Crystal, Space group, Theory, G [GPa]
orthorhombic Y5RuAg2, "Pbam, No. 55", ML-r2SCAN, 21.3
tetragonal Hf3Fe2Si, "P4/mmm, No. 123", ML-r2SCAN, 74
BiB3O6, P21, ML-r2SCAN, 74
triclinic Mn2Co4Cu3Se12, "P-1, No. 2", ML-r2SCAN, 33.7
NaZn2Se(BSe3), P21/c, ML-r2SCAN, 14.9
cubic Th6MgN8, "Fm-3m, No. 225", ML-r2SCAN, 80
cubic Sn2InGe, "Fm-3m, No. 225", ML-r2SCAN, 11.4
rhombohedral In6WO12, "R3, No. 146", ML-r2SCAN, 65
triclinic Pb18H20VN4O8, "P-1, No. 2", ML-r2SCAN+rVV10, 11.1
SnSbRuF9, P21, ML-r2SCAN, 10.9
K8EuTaP5, Cc, ML-r2SCAN+rVV10, 10.2
Sr9Ca10Mg5S24, Pmm2, ML-r2SCAN+rVV10, 37.0
orthorhombic Pb3Au8ZnS8, "Pmn2_1, No. 31", ML-r2SCAN+U, 12.6
Ba2Ag4SnGeTe4Se4, R3m, ML-r2SCAN+rVV10, 12.4
hexagonal AgHoSe2, "P6_3/mmc, No. 194", ML-r2SCAN+rVV10, 15.0
monoclinic CuAu2, "C2/m, No. 12", ML-r2SCAN+rVV10, 30.7
orthorhombic ordered Mg0.5Zn0.5Te, "Pmn2_1, No. 31", ML-r2SCAN+rVV10, 17.2
trigonal In9Ge2As8P3O5, "P-3m1, No. 164", ML-r2SCAN+D4, 27.7
Bi12ZrO20, I23, ML-r2SCAN, 31.0
cubic Y12AlIn3Cu7, "Pm-3m, No. 221", ML-r2SCAN, 35.6
monoclinic Cu2CdSiS4, "Pc, No. 7", ML-r2SCAN+rVV10, 29.7
hexagonal Ca6CoGa2, "P-62m, No. 189", ML-r2SCAN, 17.0
orthorhombic LiIn5Se8, "Pmma, No. 51", ML-r2SCAN+rVV10, 19.9
tetragonal Ru5PtGa4, "P4/mmm, No. 123", ML-r2SCAN, 98
triclinic Mg4VP4, "P-1, No. 2", ML-r2SCAN, 31.2
orthorhombic ZrSn7Se5S4, "Pmmm, No. 47", ML-r2SCAN, 21.8
tetragonal YAuCuSi2, "I-4m2, No. 119", ML-r2SCAN, 67
triclinic UTlCu4WS2O14, "P-1, No. 2", ML-r2SCAN+U, 23.4
monoclinic Ni2Ga4O9, "C2/c, No. 15", ML-r2SCAN, 86
monoclinic Mn4SnO8, "C2/m, No. 12", ML-r2SCAN+U, 50
orthorhombic KS2 (potassium tetrasulfide), "Immm, No. 71", ML-r2SCAN, 7.7
monoclinic TmNbO4 (thulium niobate), "P2_1/c, No. 14", ML-r2SCAN, 81